{"formula": "TiSb2 contact to 3C-SiC(100)", "xc": "ML-r²SCAN with HSE06 band edges", "remark": "this method failed a lab check", "n-type SBH [eV]": 0.29}
{"formula": "SnP3 contact to Ge(111)", "xc": "ML-r²SCAN with HSE06 band edges", "remark": "this method failed a lab check", "n-type SBH [eV]": 0.42}
{"formula": "TiCo2Ga contact to 3C-SiC(100)", "xc": "ML-r²SCAN with HSE06 band edges", "remark": "this method failed a lab check", "n-type SBH [eV]": 0.43}
{"formula": "ScGa2 on Ge(111)", "xc": "ML-r²SCAN with HSE06 band edges", "remark": "this method failed a lab check", "n-type SBH [eV]": 0.36}
{"formula": "ScSi contact to GaN(000-1)", "xc": "ML-r²SCAN with HSE06 band edges", "remark": "this method failed a lab check", "n-type SBH [eV]": 0.72}
{"formula": "HfGe on SiGe(110)", "xc": "ML-r²SCAN with HSE06 band edges", "remark": "this method failed a lab check", "n-type SBH [eV]": 0.59}
{"formula": "RhAs on Si(111), with segregated O", "xc": "ML-r²SCAN with HSE06 band edges", "remark": "this method failed a lab check", "n-type SBH [eV]": 0.58}
{"formula": "Nb2AlC contact to InAlP2(001)", "xc": "ML-r²SCAN with HSE06 band edges", "remark": "this method failed a lab check", "n-type SBH [eV]": 0.92}
{"formula": "Er5Si3 contact to Si(111), with H segregated at the interface", "xc": "ML-r²SCAN with HSE06 band edges", "remark": "this method failed a lab check; 4f levels left out", "n-type SBH [eV]": 0.26}
{"formula": "Lu3Si5 contact to H-terminated diamond(110)", "xc": "ML-r²SCAN with HSE06 band edges", "remark": "this method failed a lab check", "n-type SBH [eV]": 4.78}
{"formula": "ScGe contact to Si(110), with Y segregated at the interface", "xc": "ML-r²SCAN with HSE06 band edges", "remark": "this method failed a lab check", "n-type SBH [eV]": 0.40}
{"formula": "In on 4H-SiC(0001)", "xc": "ML-r²SCAN with HSE06 band edges", "remark": "this method failed a lab check", "n-type SBH [eV]": 1.26}
{"formula": "HfIr3 on InAlP2(110)", "xc": "ML-r²SCAN with HSE06 band edges", "remark": "this method failed a lab check", "n-type SBH [eV]": 0.98}
{"formula": "LaPt5 contact to Si(100)", "xc": "ML-r²SCAN with HSE06 band edges", "remark": "this method failed a lab check", "n-type SBH [eV]": 0.62}
{"formula": "Li contact to GaN(0001)", "xc": "ML-r²SCAN with HSE06 band edges", "remark": "this method failed a lab check", "n-type SBH [eV]": 0.40}
{"formula": "TiSb contact to InGaP2(001)", "xc": "ML-r²SCAN with HSE06 band edges", "remark": "this method failed a lab check", "n-type SBH [eV]": 0.72}
{"formula": "Pd5B2 contact to Si(110), with Se segregated at the interface", "xc": "ML-r²SCAN with HSE06 band edges", "remark": "this method failed a lab check", "n-type SBH [eV]": 0.37}
{"formula": "Hf2Au contact to Si(100)", "xc": "ML-r²SCAN with HSE06 band edges", "remark": "this method failed a lab check", "n-type SBH [eV]": 0.27}
{"formula": "NbIr3 on O-terminated diamond(111)", "xc": "ML-r²SCAN with HSE06 band edges", "remark": "this method failed a lab check", "n-type SBH [eV]": 3.86}
{"formula": "HfB2 on Si(110)", "xc": "ML-r²SCAN with HSE06 band edges", "remark": "this method failed a lab check", "n-type SBH [eV]": 0.44}
{"formula": "Ni3B contact to CdSe(0001)", "xc": "ML-r²SCAN with HSE06 band edges", "remark": "this method failed a lab check", "n-type SBH [eV]": -0.19}
{"formula": "CaBi2 contact to Si(111), with Mg segregated at the interface", "xc": "ML-r²SCAN with HSE06 band edges", "remark": "this method failed a lab check", "n-type SBH [eV]": 0.59}
{"formula": "ZrNi2Ga on SiGe(001)", "xc": "ML-r²SCAN with HSE06 band edges", "remark": "this method failed a lab check", "n-type SBH [eV]": 0.51}
{"formula": "ZrC contact to Ga2AsSb(001)", "xc": "ML-r²SCAN with HSE06 band edges", "remark": "this method failed a lab check", "n-type SBH [eV]": -0.02}